Please note that all values here are machine-learned estimates of the indicated method's results, not actual calculations or measurements. Some random noise has been added.

Within the estimated HSE06 approximation, the association energy (energy released on pairing, with all species neutral) for the nearest-neighbour pair of F at a site normally held by O and Ag substituting for Si in SiO2 takes the value 6.5 eV.
The estimated HSE06 interstitial-to-cluster binding energy for a vacant site bordered by one Zn in substitutional positions in silicon after capturing interstitial Pt (remark: all defects neutral) is 4.4 eV.
The estimated r2SCAN value of the interfacial segregation energy (energy at the preferred interface site, taking the semiconductor interior as zero) for the TiCu2Al/Si(111) heterointerface hosting a substitutional Sn atom (remark: an idealized interface) is -0.3 eV.
Question: For Os(0001) deposited over 5.9e14 atoms/cm² of H on TiO2(100) (rutile structure) (remark: not checked against measurements), what is the relaxed interfacial work of separation in estimated r2SCAN? Answer: 0.71 J/m².
For the Li_i defect at the junction of Mo3Ge (A15) and Ge(110) (remark: an idealized interface), we find the estimated r2SCAN segregation energy (dopant energy at the best interface site minus that inside the semiconductor) to be -1.2 eV.
Turning to the Cl interstitial sitting between the Ta5B6 (relaxed from COD 1511648) film and the Si(110) surface (remark: an idealized interface), the estimated r2SCAN best-site segregation energy amounts to -2.88 eV.
The relaxed separation energy per unit area that estimated r2SCAN assigns to Ni(111) on ZnTiO3(0001) (ilmenite structure) with 9.0e14 S atoms per square centimetre where the two meet (remark: not checked against measurements) is 0.21 J/m².
For the N-on-Si substitution at the Si(110) face beneath a layer of LaGe (remark: an idealized interface), the bulk-to-interface transfer energy (dopant energy at the best interface site minus that in the semiconductor) expected from estimated r2SCAN is about -3.8 eV.
